# Values estimated by a neural network (not first-principles results)

| Formula | Space group | Case | Theory | Remark | Result |
|---|---|---|---|---|---|
| WSe<sub>2</sub> monolayer channel with an a-Si<sub>2</sub>Dy<sub>2</sub>O<sub>7</sub> dielectric | - | - | ML-r2SCAN with hybrid band edges | a learned potential made the glass; this method failed a lab check; 4f levels left out | electron barrier 2.16 eV |
| Fe (110) in contact with rutile-structured ZnF<sub>2</sub> (110) | - | - | ML-r2SCAN+rVV10 | this method failed a lab check | work of separation 1.05 J/m² |
| YSe<sub>3</sub> bilayer | - | - | ML-r2SCAN+rVV10 | this method failed a lab check | work of separation 0.372 J/m² |
| SnO monolayer/graphite | - | - | ML-r2SCAN+rVV10 | - | unrelaxed work of separation 0.22 J/m² |
| fcc Pt (111)/orthorhombic Ag<sub>2</sub>SO<sub>4</sub> (011) | - | - | ML-r2SCAN+rVV10 with HSE06 band edges | this method failed a lab check | electron barrier 1.78 eV |
| SmTlW2O8 | P-1 | (011) surface | ML-r2SCAN+rVV10 | - | surface energy 0.58 J/m² |
| amorphous La<sub>0.39</sub>Mg<sub>0.22</sub>Al<sub>0.21</sub>Si<sub>0.18</sub>O<sub>1.48</sub> | - | - | ML-r²SCAN | a learned potential made the glass | static dielectric constant 14.8 |
| Ba2MnHfO5 | Ima2 | - | ML-r2SCAN+U, with HSE06's ε∞ | - | static dielectric constant 22.0 |